Crystal & Theory & Remark & Electron barrier height [eV] \\
\hline
R-3m PtCoO2(01-12) on Cmcm InI(010) & ML-r2SCAN+rVV10 with HSE06 band edges & this method failed a lab check & 0.94 \\
I41/amd Mo2N(100) on P4/nmm NdSF(001) & ML-r2SCAN+rVV10 with HSE06 band edges & this method failed a lab check; 4f levels left out & -0.18 \\
P63/mmc Ti2AlC(0001) on P63mc BeO(0001)A & ML-r2SCAN+rVV10 with HSE06 band edges & this method failed a lab check & 4.39 \\
ZnGeN$_{2}$(010) contacted by YCu$_{5}$(10$\bar{1}$0) & ML-r2SCAN+rVV10 with HSE06 band edges & this method failed a lab check & 1.11 \\